These notes report only estimates from a machine-learned model of what the named methods would give, not calculations or measurements. Some random noise has been added.

The predicted best-site segregation energy (interface minus semiconductor interior) for the S interstitial at the interface of GdSi₂ on Ge (001) (remark: an idealized interface), using ML-DFT (r2SCAN), is -4.5 eV.
ML-hybrid DFT (HSE06) puts the pair binding energy (> 0 is attractive) for neutral defects for the Nb$_{Ga}$–Mo$_{Ga}$ pair in zinc blende GaAs at about 0.87 eV.
Estimated separation energy per unit area (after relaxation, impurity kept on the side that minimizes the energy) for the interface between In (101) and Al-ended AlB₂ (0001) containing F impurities at 7.2e14 cm⁻² (remark: not checked against measurements) (ML-DFT (r2SCAN)): 0.33 J/m².
If you need the dopant segregation energy (best interface site relative to the semiconductor interior, negative if the interface is preferred) for a single Be atom replacing Si at the interface of Si (111) with an overlayer of Al (remark: an idealized interface), ML-DFT (r2SCAN) gives -1.47 eV.
Density functional theory with ML-DFT (r2SCAN) puts the interfacial work of separation (both surfaces relaxed, impurity retained by the one that binds it more strongly) for rutile-structured TiO₂ (110) coated with Al (001), with a sheet density of 4.2e14 F atoms per cm² at the boundary (remark: not checked against measurements) at 1.35 J/m².
For the interfacial work of separation of VSi-ended V₃Si (001) covered first with F at a coverage of 3/4 ML and then with Al₃Sc (111) (remark: not checked against measurements), ML-DFT (r2SCAN) yields 0.9 J/m².
Using ML-hybrid DFT (HSE06), we find that the binding energy E_b for neutral pair from neutral constituents (positive means attraction) for Mg on In's site next to interstitial Fe in bixbyite In2O3 (Ia-3) is about 2.83 eV.
The relaxed separation energy per unit area for Fe (110)/NaCl (110) with H at an areal density of 9.1 nm^-2 between film and substrate (remark: not checked against measurements), according to ML-DFT (r2SCAN), is about 0.2 J/m².
As for Mg on a host lattice site at the buried interface of Rh₂Si-covered Si (110) (remark: an idealized interface), the best-site segregation energy with ML-DFT (r2SCAN) comes out at about -3.0 eV.
At the ML-DFT (r2SCAN) level, the impurity-modified work of separation for the CuZn (110)/Mo₂C (111) interface after the addition of 0.12 ML of S (remark: not checked against measurements) is about 1.36 J/m².
The table lists the ML-r²SCAN+rVV10 relaxed separation work (lower of the values for leaving the impurity on the film or on the substrate) for VC (110) covered first with 10.1 atoms of Cl per square nanometre and then with Ba (110) (remark: this method has passed no lab check, and failed one on pairs that react) as 1.65 J/m².
We consider the Zr_i–V_W pair in 2H-tungsten disulphide, for which the ML-hybrid DFT (HSE06) complex binding energy (positive if bound) for neutral pair from neutral constituents is about 5.6 eV.
We report the ML-hybrid DFT (HSE06) E_b for neutral pair from neutral constituents (positive = bound) for the Cu(i)–Hf(i) center in α-Ge as 0.8 eV.
